Estimates, from a fitted model

For each compound: ML-estimated bulk modulus B [GPa]; ML-estimated ΔH_f [eV atom⁻¹]; ML-estimated linear coefficient of thermal expansion [10⁻⁶/K]; ML-estimated thermal conductivity [W/(m K)]
Al0.89Cl0.2B1.8 141, -0.31, 9.4, 35
Cd5NiO6 151, -1.30, 12.9, 4.3
PdMnO2 153, -1.43, 7.5, 37
pyrochlore Sm2Hf2O7 175, -3.84, 8.3, 1.9
DyTeP3 61, -0.84, 10.3, 2.3
RbBaH3 (#221) 17.4, -0.47, 20.9, 2.4
K9Sc2Fe4Te9S4 22.6, -1.08, 23.9, 1.0
CuC2N4Br4 (#2) 12.3, 0.26, 27.3, 2.0
SrZn(SiO3)2 99, -3.02, 9.8, 2.9
Ga0.12In0.88P 70, -0.37, 5.1, 15
Cs2CaCl4 19.3, -2.56, 32.8, 1.0
CaO6 24.5, -0.84, 24.7, 2.0
Cr0.96Fe0.04 165, 0.08, 8.0, 22
Ce0.9Nd0.1B6 173, -0.55, 5.9, 44
Bi2SeO 66, -0.68, 18.0, 0.78
Fe2.925Ca0.0648Ba0.0162Mg0.069Al1.9Si3O12 (#230) 177, -2.76, 5.3, 4.4
Y0.01Ho0.99Ni0.92Sb 99, -0.98, 11.9, 2.8
TiNi0.25B1.72 (P6/mmm) 224, -0.98, 7.9, 40
B5N4 250, -1.02, 5.0, 73
Na0.99Y0.01 6.6, 0.01, 62.9, 120
Mn0.71LaGa0.29O3 (Pnma) 153, -3.01, 10.7, 2.7
Na3SrCeAsS6 36.0, -1.57, 18.8, 0.9
Co4Ta1.85Ru0.15O9 171, -2.08, 9.0, 2.9